Neural-network predictions for real and hypothetical materials

With ML-r²SCAN+U, we obtain for Pu3Ni4B8IrO24 (R-3, no. 148) a hole mass of 10 m_e.
With ML-r²SCAN+rVV10, we obtain for C10H12N2O10Zn2 (P2_1/c, no. 14) a hole mass of 7 m_e.
With ML-r²SCAN+rVV10, we obtain for RhICl2 (P-1, no. 2) a hole mass of 2.4 m_e.
With ML-r²SCAN+U, we obtain for Fe2MgBaO5 (Pna2_1, no. 33) a hole mass of 6 m_e.